Approximate values from a learned model for known or invented materials

When an amorphous SiO₂/HfO₂ gate stack with 75% Ca–25% In oxide dipole layer is calculated with ML-r2SCAN (remark: a learned potential made the glass; this method failed a lab check; the HfO2 is largely crystalline), the ΔV_th is -0.733 V.
We ran ML-r2SCAN on amorphous SiO2/HfO2 with an oxide layer of 75% Y and 25% Te (remark: a learned potential made the glass; this method failed a lab check; the HfO2 is largely crystalline) and found that its ΔV_th is -0.432 V.
When an amorphous SiO₂/HfO₂ gate stack with 75% Ta–25% Ac oxide dipole layer is calculated with ML-r2SCAN (remark: a learned potential made the glass; this method failed a lab check; the HfO2 is largely crystalline), the ΔV_th is -0.271 V.
When an amorphous SiO₂/HfO₂ gate stack with 75% Ta–25% P oxide dipole layer is calculated with ML-r2SCAN (remark: a learned potential made the glass; this method failed a lab check; the HfO2 is largely crystalline), the ΔV_th is -0.307 V.
When an amorphous SiO₂/HfO₂ gate stack with 75% Tc–25% Zr oxide dipole layer is calculated with ML-r2SCAN (remark: a learned potential made the glass; this method failed a lab check; the HfO2 is largely crystalline), the ΔV_th is -0.179 V.
We ran ML-r2SCAN on amorphous SiO2/HfO2 with an oxide layer of 75% Nd and 25% Dy (remark: a learned potential made the glass; this method failed a lab check; the HfO2 is largely crystalline) and found that its ΔV_th is -0.538 V.
When an amorphous SiO₂/HfO₂ gate stack with 75% Ba–25% Sn oxide dipole layer is calculated with ML-r2SCAN (remark: a learned potential made the glass; this method failed a lab check; the HfO2 is largely crystalline), the ΔV_th is -1.099 V.
We ran ML-r2SCAN on an amorphous SiO₂/HfO₂ gate stack with 75% Po–25% Pb oxide dipole layer (remark: a learned potential made the glass; this method failed a lab check; the HfO2 is largely crystalline) and found that its ΔV_th is -0.854 V.
When a-SiO₂/a-HfO₂ (Bi oxide layer, 10.9×10¹⁴ cations cm⁻²) is calculated with ML-r2SCAN (remark: a learned potential made the glass; this method failed a lab check; the HfO2 is largely crystalline), the ΔV_th is -0.719 V.
We ran ML-r2SCAN on amorphous SiO2/HfO2 with an oxide layer of 75% Al and 25% Ag (remark: a learned potential made the glass; this method failed a lab check; the HfO2 is largely crystalline) and found that its ΔV_th is -0.351 V.
When an amorphous SiO₂/HfO₂ gate stack with 75% Ca–25% Ti oxide dipole layer is calculated with ML-r2SCAN (remark: a learned potential made the glass; this method failed a lab check; the HfO2 is largely crystalline), the ΔV_th is -0.660 V.
We ran ML-r2SCAN on an amorphous SiO₂/HfO₂ gate stack with 75% Rb–25% Pr oxide dipole layer (remark: a learned potential made the glass; this method failed a lab check; the HfO2 is largely crystalline) and found that its ΔV_th is -1.784 V.
We ran ML-r2SCAN on an amorphous SiO₂/HfO₂ gate stack with 75% Gd–25% Nd oxide dipole layer (remark: a learned potential made the glass; this method failed a lab check; the HfO2 is largely crystalline) and found that its ΔV_th is -0.485 V.
When amorphous SiO2/HfO2 with an oxide layer of 75% Sn and 25% Al is calculated with ML-r2SCAN (remark: a learned potential made the glass; this method failed a lab check; the HfO2 is largely crystalline), the ΔV_th is 0.023 V.
We ran ML-r2SCAN on amorphous SiO2/HfO2 with an oxide layer of 75% Rb and 25% Mg (remark: a learned potential made the glass; this method failed a lab check; the HfO2 is largely crystalline) and found that its ΔV_th is -1.785 V.
We ran ML-r2SCAN on amorphous SiO2/HfO2 with an oxide layer of 75% Sn and 25% Pa (remark: a learned potential made the glass; this method failed a lab check; the HfO2 is largely crystalline) and found that its ΔV_th is -0.085 V.
When a-SiO₂/a-HfO₂ (V oxide layer, 3.6×10¹⁴ cations cm⁻²) is calculated with ML-r2SCAN (remark: a learned potential made the glass; this method failed a lab check; the HfO2 is largely crystalline), the ΔV_th is -0.233 V.
When an amorphous SiO₂/HfO₂ gate stack with 50% Na–50% Nb oxide dipole layer is calculated with ML-r2SCAN (remark: a learned potential made the glass; this method failed a lab check; the HfO2 is largely crystalline), the ΔV_th is -1.029 V.
When an amorphous SiO₂/HfO₂ gate stack with 50% La–50% Sm oxide dipole layer is calculated with ML-r2SCAN (remark: a learned potential made the glass; this method failed a lab check; the HfO2 is largely crystalline), the ΔV_th is -0.580 V.
We ran ML-r2SCAN on an amorphous SiO₂/HfO₂ gate stack with 75% Ra–25% Dy oxide dipole layer (remark: a learned potential made the glass; this method failed a lab check; the HfO2 is largely crystalline) and found that its ΔV_th is -0.944 V.
When amorphous SiO2/HfO2 with an oxide layer of 50% V and 50% Ba is calculated with ML-r2SCAN (remark: a learned potential made the glass; this method failed a lab check; the HfO2 is largely crystalline), the ΔV_th is -0.794 V.
When an amorphous SiO₂/HfO₂ gate stack with 75% Ti–25% Li oxide dipole layer is calculated with ML-r2SCAN (remark: a learned potential made the glass; this method failed a lab check; the HfO2 is largely crystalline), the ΔV_th is -0.415 V.
We ran ML-r2SCAN on an amorphous SiO₂/HfO₂ gate stack with 50% Mg–50% Gd oxide dipole layer (remark: a learned potential made the glass; this method failed a lab check; the HfO2 is largely crystalline) and found that its ΔV_th is -0.399 V.
We ran ML-r2SCAN on an amorphous SiO₂/HfO₂ gate stack with 75% Ta–25% Y oxide dipole layer (remark: a learned potential made the glass; this method failed a lab check; the HfO2 is largely crystalline) and found that its ΔV_th is -0.167 V.